Properties predicted by machine learning (not calculations)

formula  space group  theory  result
InLaS3  P61  ML-r2SCAN+rVV10, averaged at 300 K  average hole effective mass 2.07 mₑ
Ag3TaS4  I-42m, No. 121  ML-r2SCAN+rVV10  m_h* 1.15 mₑ
RbPa3O8  P-3m1  ML-r²SCAN  m_h* 2.07 mₑ
InVO2(SeO3)2  Pm, No. 6  ML-r²SCAN  m_h* 2.99 mₑ
N12H8O4Pb  C2/c, No. 15  ML-r2SCAN+rVV10  m_h* 6.3 mₑ
NaKCrO4  P2_1/m, No. 11  ML-r²SCAN  m_h* 6.3 mₑ
sodium digermanate  P2_1/c, No. 14  ML-r²SCAN  m_h* 9.8 mₑ
Lu2HgSiO6  C2/c, No. 15  ML-r2SCAN+rVV10  m_h* 2.99 mₑ
Zn3In4Ge3S6  Cm, No. 8  ML-r²SCAN  m_h* 0.36 mₑ
Eu(AlF4)2  C2/m  ML-r2SCAN+rVV10  m_h* 48 mₑ
Mg2ZrHfN4  I-4  ML-r2SCAN, averaged at 300 K, over all directions  average hole effective mass 1.40 mₑ
AgRe3Cl8  Cmce, No. 64  ML-r²SCAN  m_h* 9.1 mₑ
RbMg(CO3)F  P-62m, No. 189  ML-r²SCAN  m_h* 4.5 mₑ
BaAl2As2  P21/c  ML-r2SCAN+rVV10  m_h* 0.86 mₑ
Rb2IrGaH6  P-3m1, No. 164  ML-r²SCAN  m_h* 3.05 mₑ
HfTi2O6  Pca2_1, No. 29  ML-r²SCAN  m_h* 3.3 mₑ